Approximate values from a learned model for real and hypothetical materials (not simulated directly):

ML-r2SCAN run on K2NaAsO4 in P21/m, (001) surface finished: ionization energy = 4.82 eV
ML-r2SCAN+U+rVV10 run on Bi₅O₁₂V₂ in C2, No. 5, (102̄) surface finished: ionization energy = 4.78 eV
ML-r2SCAN+rVV10 run on ZnSi₄H₂O₄·2H₂O in P2₁/c, No. 14, (021) surface finished: ionization energy = 7.06 eV
ML-r2SCAN run on BiO₄V in P2₁3, No. 198, (100) surface finished: ionization energy = 7.57 eV
ML-r2SCAN run on Al₂PRh₃Se₉Zn₂ in P1̄, No. 2, (001) surface finished: ionization energy = 5.35 eV
ML-r2SCAN run on Ge3SiO5 in P21, (101) surface finished: ionization energy = 5.74 eV
ML-r2SCAN+rVV10 run on Bi₂₁Cs₉Li₂Se₃₇ in P1, No. 1, (112̄) surface finished: ionization energy = 4.77 eV
ML-r2SCAN run on NO₂SrTa in Pmn2₁, No. 31, (120) surface finished: ionization energy = 5.12 eV
ML-r2SCAN run on La₃O₁₂PaTa₂ in I4₁/amd, No. 141, (103) surface finished: ionization energy = 6.27 eV
ML-r2SCAN run on C₁₆H₁₃Cl₂N₃S in C2/c, No. 15, (101̄) surface finished: ionization energy = 5.37 eV
ML-r2SCAN run on WMo2Se2S4 in P3m1, (11-23) surface finished: ionization energy = 5.17 eV
ML-r2SCAN run on HgZn2Si3As6 in Pna21, (110) surface finished: ionization energy = 5.21 eV
ML-r2SCAN+rVV10 run on CsC₃H₈ in Pmn2₁, No. 31, (100) surface finished: ionization energy = 4.97 eV
ML-r2SCAN run on In6WO12 in P-1, (01-1) surface finished: ionization energy = 6.90 eV
ML-r2SCAN run on MnC2N4 in I4/mmm, (001) surface finished: ionization energy = 5.39 eV
ML-r2SCAN run on NaZnZrVN4 in Pc, (010) surface finished: ionization energy = 4.10 eV
ML-r2SCAN run on As₄Ge₃In₂O₆ in Cmcm, No. 63, (001) surface finished: ionization energy = 5.28 eV
ML-r2SCAN+U run on S₃Se in P2₁/c, No. 14, (001) surface finished: ionization energy = 5.92 eV
ML-r2SCAN+U run on Ga₂GeO₄ in Pnma, No. 62, (100) surface finished: ionization energy = 5.92 eV
ML-r2SCAN run on Ba₄N₃Sn₃Sr₂Y₃ in P2₁/c, No. 14, (001) surface finished: ionization energy = 1.82 eV
ML-r2SCAN+rVV10 run on Cs4PtP2 in P1, (012) surface finished: ionization energy = 1.63 eV
ML-r2SCAN+rVV10 run on BiGe₁₂S₁₈Sc₃ in R3̄, No. 148, (112̄0) surface finished: ionization energy = 5.22 eV
ML-r2SCAN run on C₂GdKO₆ in C2/c, No. 15, (001) surface finished: ionization energy = 6.52 eV
ML-r2SCAN run on KN₇Zr₅ in Cmcm, No. 63, (130) surface finished: ionization energy = 3.68 eV
ML-r2SCAN run on CuGa₃P₃S₅Y₃ in Pc, No. 7, (010) surface finished: ionization energy = 5.06 eV
ML-r2SCAN+rVV10 run on RbZnCuSe4S in C2/m, (110) surface finished: ionization energy = 4.42 eV
ML-r2SCAN run on Bi₇Cl₄₀InK₈Li₈ in P1̄, No. 2, (013) surface finished: ionization energy = 7.07 eV
ML-r2SCAN+rVV10 run on AgBiPdSe3 in P212121, (001) surface finished: ionization energy = 5.35 eV
ML-r2SCAN+rVV10 run on chalcopyrite As₂GeMg, (110) surface finished: ionization energy = 5.41 eV
ML-r2SCAN+rVV10 run on CsAgZrSeS2 in P21/m, (10-1) surface finished: ionization energy = 2.42 eV
ML-r2SCAN run on π-BO₃Tm, (010) surface (remark: 4f levels left out) finished: ionization energy = 6.56 eV
ML-r2SCAN run on Ca2(BO3)Cl in P21/c, (11-3) surface finished: ionization energy = 5.64 eV